Estimates from a network trained on simulations for known or invented materials (not first-principles results):

Q: What does ML-r²SCAN+rVV10 give for Fm-3m SrF2(110) on Pmn21 Cu2CdSiSe4(010) (remark: this method failed a lab check)?
A: The work per unit area to separate the interface into two free surfaces is 0.4 J m-2.

Task: estimate the ML-r²SCAN+rVV10 result for Cd7HgTe8 (cadmium mercury telluride) (space group F-43m, cubic).
Answer: mean linear CTE at 300 K 4 ×10⁻⁶ K⁻¹

Task: estimate the ML-r2SCAN result for melt-quenched amorphous Sc0.56Si0.33Y0.11O0.833N0.555 (remark: a learned potential made the glass).
Answer: form. energy -2.6 eV atom⁻¹

Q: What does ML-r2SCAN give for ZnGa2HfS6 (zinc gallium hafnium sulfide) (space group C2, monoclinic)?
A: The G-modulus is 21 GPa.